Properties predicted by machine learning for real and hypothetical materials (not first-principles results).

Within ML-r2SCAN + spin-orbit coupling, VO(SbO4) (space group Pnma, no. 62) is found to have a spin splitting of the conduction band of 0.0 meV.

Cu2Ga2Se7Cl8 (space group C2/c) was studied in ML-r2SCAN+rVV10, where its electron effective mass mn* (density of states) equals 5.4 m_e.

Sr3SbMo6Au3O27 (space group Fddd, no. 70) was studied in ML-r2SCAN, where its hole effective mass along the c axis equals 10.0 m_e.

Within ML-r2SCAN+rVV10, Na7In7GeTe7S8 (space group Pm, no. 6) is found to have an electron effective mass mn* (density of states) of 0.46 m_e.

Ca2InGa7Pt7W (space group P-6m2, no. 187) was studied in ML-r2SCAN, where its zero-point energy (ZPE) equals 25.4 meV/atom.

PtMgZn2 (space group Pnma, no. 62) was studied in ML-r2SCAN, where its real part of the dielectric function at 633 nm equals -9.0.

Within ML-r2SCAN, Nb5W4Al (space group P4/mmm, no. 123) is found to have a shear wave velocity of 2.55 km s⁻¹.

Within ML-r2SCAN, Y3Mg3PtSi2 (space group P-62m, no. 189) is found to have an ε2 at 5 eV excluding the intraband (Drude) term of 7.66.

Within ML-r2SCAN, SrZn2Ge (space group R-3m, no. 166) is found to have a T_vis of a 10 nm film of 22.5 %.

Ca2PbCeO6 (space group R-3, no. 148) was studied in ML-r2SCAN shifted to the HSE06 gap, where its long-wavelength limit of the optical refractive index n∞ equals 2.08.

Within ML-r2SCAN, ScCoNi2C (space group P4/mmm, no. 123) is found to have a spin polarization of the density of states at the Fermi level of -2 %.

Within ML-r2SCAN, Na3Fe6Ge4 (space group P-3, no. 147) is found to have a magnetization of 0.255 T.

Ba3LaYS6 (space group R-3c, no. 167) was studied in ML-r2SCAN+rVV10 and r2SCAN, where its averaged LO-phonon energy ELO equals 33.7 meV.

FeAcWO6 (space group R3, no. 146) was studied in ML-r2SCAN+U shifted to the HSE06 gap, where its coefficient of direct absorption for 589 nm light equals 0.0 per μm.

MnCoNiGa (space group I-4m2) was studied in ML-r2SCAN, where its ε2 at 0.75 eV excluding the intraband (Drude) term equals 14.1.

Within ML-r2SCAN+U shifted to the HSE06 gap, Gd3FeS6 (space group Cmc21, no. 36) is found to have a reciprocal dispersive power of 8.7.